Estimated by a model fitted to DFT

Crystal  Theory  Remark  Reversible work per unit area to separate the interface into two free surfaces [J m⁻²]
Ti(0001)/OsO2(101) (rutile type) interface  estimated r²SCAN+rVV10  this method has passed no lab check, and failed one on pairs that react  6.72